# Machine-learning estimates for materials that may not exist (not first-principles results)

Formula; Symmetry; Functional; Bulk modulus B_0 [GPa]
Bi4InSe7; R-3m; ML-r²SCAN+rVV10; 35.6
Be3Sn2Ge4N6; P3m1; ML-r²SCAN+rVV10; 117
ScCo4MoP4; P21/c; ML-r2SCAN meta-GGA; 215
YZr6Si2Ru2; I422; ML-r2SCAN meta-GGA; 126
Sc2AlCu5Si2; P4/mbm; ML-r2SCAN meta-GGA; 127
MgRuIrSb; F-43m; ML-r2SCAN meta-GGA; 196
Sc12Ni5Al; Immm; ML-r2SCAN meta-GGA; 79
Ba3Sr2Ti5O15; C2/m; ML-r²SCAN+rVV10; 144
Zr11CrCo2Tc; P-3m1; ML-r2SCAN meta-GGA; 104
TaVGe2; P21; ML-r2SCAN meta-GGA; 169
KSr5Ti4V2N12; P4mm; ML-GGA-PBEsol; 121
Mg7Zn12Cu; P-1; ML-r2SCAN meta-GGA; 68
Sn5Al2S4Se4; I-4m2; ML-r²SCAN+rVV10; 33.2
Nd2Cu2O5; Pbam; ML-r2SCAN meta-GGA; 146
Y4Zn3; I-43d; ML-r2SCAN meta-GGA; 57
BaLu2O4; R3m; ML-r²SCAN+rVV10; 124
Bi11CuO11(SO3)6Cl; P1; ML-r2SCAN meta-GGA; 44.8
Ca12Hf4Al9In2Ir3; Pmm2; ML-r2SCAN meta-GGA; 51.2
arsenic trisulfide (As2S3); R3; ML-r²SCAN+rVV10; 14.5
TaW2Mo; Immm; ML-r2SCAN meta-GGA; 280
PtAlNbO6; Pnc2; ML-r2SCAN meta-GGA; 231
Sc3Cu2Ga; P4/mmm; ML-r2SCAN meta-GGA; 93
KCeThTe6; Amm2; ML-r²SCAN+rVV10; 31.1
Sc2WCoRu4C2; P4/mbm; ML-GGA-PBEsol; 257